Surrogate-model predictions

At the surrogate r²SCAN+rVV10 level, the InSe(0001) (P-6m2)/SrZnO2(001) interface shows a work of separation of 0.45 J/m².
At the surrogate r²SCAN+rVV10 level, the ThSe(100)/SrWO4(001) interface (remark: this method failed a lab check: work of separation) shows a work of separation of 0.85 J/m².
According to surrogate r²SCAN+rVV10, the Ni(100)/Bi12GeO20(110) interface (remark: this method failed a lab check: work of separation) has a work of separation of 1.36 J/m².
At the surrogate r²SCAN+rVV10 level, the ScB2(10-11)/cubic ZnS(110) interface (remark: this method failed a lab check: work of separation) shows a work of separation of 1.41 J/m².
At the surrogate r²SCAN+rVV10 level, P4/mbm YB4(001) on P63/mmc K3As(0001) (remark: this method failed a lab check: work of separation) shows a work of separation of 2.16 J/m².
According to surrogate r²SCAN+rVV10, the CuAlSe2(110)/PbI2(0001) [4H polytype] interface has a work of separation of 0.2 J/m².
At the surrogate r²SCAN+rVV10 level, the BeO(10-10)/RbMnF3(100) interface shows a work of separation of 1.26 J/m².
At the surrogate r²SCAN+rVV10 level, the hexagonal Si3N4(10-10)/MoO3(100) interface shows a work of separation of 1.51 J/m².
According to surrogate r²SCAN+rVV10, the ZrRh3(100)/AgScO2(01-12) interface (remark: this method failed a lab check: work of separation) has a work of separation of 2.29 J/m².
According to surrogate r²SCAN+rVV10, Fm-3m La(111) on Pnnm PtGe2(101) has a work of separation of 2.88 J/m².
At the surrogate r²SCAN+rVV10 level, the Ni3Se2(10-11)/TiO2(112) (I41/amd) interface (remark: this method failed a lab check: work of separation) shows a work of separation of 0.4 J/m².
According to surrogate r²SCAN+rVV10, R3m NiS(02-21) on Fm-3m ThO2(111) (remark: this method failed a lab check: work of separation) has a work of separation of 0.78 J/m².
At the surrogate r²SCAN+rVV10 level, the V3Ge(110)/VFeSb(110) interface (remark: this method failed a lab check: work of separation) shows a work of separation of 4.06 J/m².
According to surrogate r²SCAN+rVV10, P4/nmm ZrS(001) on Fm-3m HoS(100) has a work of separation of 0.84 J/m².
According to surrogate r²SCAN+rVV10, Fddd TiGe2(001) on F-43m GaSb(110) (remark: this method failed a lab check: work of separation) has a work of separation of 1.11 J/m².
At the surrogate r²SCAN+rVV10 level, Pt3Sn(111) in contact with N-ended Ta2N(11−21) (remark: this method has passed no lab check, and failed one on pairs that react) shows a work of separation of 2.26 J/m².
At the surrogate r²SCAN+rVV10 level, P6/mmm ScB2(0001) on Cmcm LaRh(001) shows a work of separation of 4.15 J/m².
According to surrogate r²SCAN+rVV10, the Nb4N5(001)/BAs(100) interface (remark: this method failed a lab check: work of separation) has a work of separation of 2.4 J/m².
At the surrogate r²SCAN+rVV10 level, the SnO2(100)/CdO(100) interface shows a work of separation of 0.67 J/m².
At the surrogate r²SCAN+rVV10 level, the Ta2B(001)/InGaP2(100) [zincblende (110)] interface (remark: this method failed a lab check: work of separation) shows a work of separation of 3.2 J/m².
At the surrogate r²SCAN+rVV10 level, the TaSb2(10-1)/Ag(110) interface shows a work of separation of 1.34 J/m².
According to surrogate r²SCAN+rVV10, the MgAl2O4(110)/BeTe(110) interface has a work of separation of 1.43 J/m².
According to surrogate r²SCAN+rVV10, the TiB2(10-11)/CoGe2(201) interface has a work of separation of 3.1 J/m².
According to surrogate r²SCAN+rVV10, R-3m Sr2NI(11-20) on R-3m Bi2Te3(0001) has a work of separation of 0.37 J/m².